Crystal  Functional  Remark  n-type Schottky barrier [eV]
Si(100)/Pt$_{3}$Sn interface, with interfacial Sc  ML-r2SCAN with HSE06 band edges  this method failed a lab check  0.56
ZrCr2 on β-Ga2O3(001)  ML-r2SCAN with HSE06 band edges  this method failed a lab check  0.08